Surrogate-model predictions

## wurtzite ZnO, Li_i defect as a nearest neighbour of Sb occupying one Zn site
ML-predicted HSE06 results
binding energy (positive if they attract) (Sb_Zn(+3) + Li_i(+1) → Sb_Zn–Li_i(+4)): -1.44 eV

## 4H-SiC, Be interstitial beside substitutional Ge on the Si sublattice
surrogate HSE06 results
complex binding energy for total charge 0: 0.03 eV